Estimates for ideal, clean interfaces

Y<sub>3</sub>Ge<sub>5</sub> (011) on a Pd (100) substrate by estimated r²SCAN+rVV10 -> work of separation 3.8 J/m²
Zr<sub>2</sub>N<sub>2</sub>S (0001) on an Ag<sub>2</sub>GeS<sub>3</sub> (100) substrate by estimated r²SCAN+rVV10 -> work of separation 0.5 J/m²
Ti (10-10) on an As<sub>2</sub>SO<sub>6</sub> (001) substrate by estimated r²SCAN+rVV10 (remark: this method failed a lab check: work of separation) -> work of separation 4.6 J/m²
SiO<sub>2</sub> (001) (P4<sub>1</sub>2<sub>1</sub>2) on a RbCl (100) substrate by estimated r²SCAN+rVV10 -> work of separation 0.7 J/m²
HfGe<sub>2</sub> (021) on a LuPd (110) substrate by estimated r²SCAN+rVV10 -> work of separation 2.4 J/m²
ScB<sub>12</sub> (100) on a hexagonal GaN (10-10) substrate by estimated r²SCAN+rVV10 (remark: this method failed a lab check: work of separation) -> work of separation 2.9 J/m²
LiPb (11-20) on a ZrTe<sub>5</sub> (010) substrate by estimated r²SCAN+rVV10 -> work of separation 0.5 J/m²
interface between Sb (0001) and CaTiO<sub>3</sub> (100) by estimated r²SCAN+rVV10 (remark: this method failed a lab check: a work of adhesion's change between two substrates) -> work of separation 0.3 J/m²
Al (110) on a Li<sub>3</sub>N (11-20) substrate by estimated r²SCAN+rVV10 (remark: this method failed a lab check: work of separation) -> work of separation 1.9 J/m²
PrPt<sub>2</sub> (110) on a Li<sub>2</sub>Te (110) substrate by estimated r²SCAN+rVV10 (remark: this method failed a lab check: work of separation) -> work of separation 1.1 J/m²
Pm (0001) on a BaBr<sub>2</sub> (001) substrate by estimated r²SCAN+rVV10 (remark: this method failed a lab check: work of separation) -> work of separation 0.9 J/m²
TbMg (100) on a MgI<sub>2</sub> (01-11) substrate by estimated r²SCAN+rVV10 (remark: this method failed a lab check: work of separation) -> work of separation 1.1 J/m²
SrBi<sub>2</sub>O<sub>4</sub> (100) on an AgInSe<sub>2</sub> (110) substrate by estimated r²SCAN+rVV10 -> work of separation 0.5 J/m²
interface between Os (0001) and LiYF<sub>4</sub> (101) by estimated r²SCAN+rVV10 (remark: this method failed a lab check: a work of adhesion's change between two substrates) -> work of separation 0.6 J/m²
Ti<sub>3</sub>InN (111) on a BaNb<sub>7</sub>O<sub>9</sub> (001) substrate by estimated r²SCAN+rVV10 -> work of separation 2.2 J/m²
Fe<sub>3</sub>Al (110) on a BaPdS<sub>2</sub> (010) substrate by estimated r²SCAN+rVV10 (remark: this method failed a lab check: work of separation) -> work of separation 1.5 J/m²
TbMg (100) on a PtIn<sub>2</sub> (111) substrate by estimated r²SCAN+rVV10 -> work of separation 2.5 J/m²
Ti<sub>2</sub>GaC (0001) on a GaP (110) substrate by estimated r²SCAN+rVV10 (remark: this method failed a lab check: work of separation) -> work of separation 3.4 J/m²
ZrB<sub>12</sub> (110) on a TiSi (110) substrate by estimated r²SCAN+rVV10 -> work of separation 3.6 J/m²
Ge<sub>2</sub>Sb<sub>2</sub>Te<sub>5</sub> (0001) on a ZnTe (111)B substrate by estimated r²SCAN+rVV10 -> work of separation 0.3 J/m²
Im-3m Na(110) on Fm-3m ScB12(110) by estimated r²SCAN+rVV10 -> work of separation 1.7 J/m²
TlInSe<sub>2</sub> (100) on a BaO<sub>2</sub> (110) substrate by estimated r²SCAN+rVV10 -> work of separation 0.3 J/m²
Pnnm CaBr2(010) on Pnnm InS(010) by estimated r²SCAN+rVV10 -> work of separation 0.5 J/m²
BaZnF<sub>4</sub> (010) on a LaOF (100) substrate by estimated r²SCAN+rVV10 -> work of separation 1.3 J/m²
MnIr (112) on a cubic C (111) substrate by estimated r²SCAN+rVV10 (remark: this method failed a lab check: work of separation) -> work of separation 4.2 J/m²
ScSi (001) on an Ag<sub>3</sub>Sn (001) substrate by estimated r²SCAN+rVV10 -> work of separation 1.6 J/m²
LaTaO<sub>4</sub> (001) on an YScO<sub>3</sub> (100) substrate by estimated r²SCAN+rVV10 -> work of separation 1.7 J/m²
PtAs<sub>2</sub> (110) on a BaSnO<sub>3</sub> (100) substrate by estimated r²SCAN+rVV10 -> work of separation 1 J/m²
TiSi (001) on a CoGa<sub>3</sub> (100) substrate by estimated r²SCAN+rVV10 -> work of separation 2.5 J/m²
Ta (110) on a Ca<sub>3</sub>SiO (001) substrate by estimated r²SCAN+rVV10 (remark: this method failed a lab check: work of separation) -> work of separation 1.2 J/m²
Co<sub>2</sub>MnGa (110) on a Cu<sub>3</sub>TaTe<sub>4</sub> (100) substrate by estimated r²SCAN+rVV10 (remark: this method failed a lab check: work of separation) -> work of separation 1.3 J/m²
interface between Ce (111) and MoN (10−10) by estimated r²SCAN+rVV10 (remark: this method has passed no lab check, and failed one on pairs that react) -> work of separation 3.2 J/m²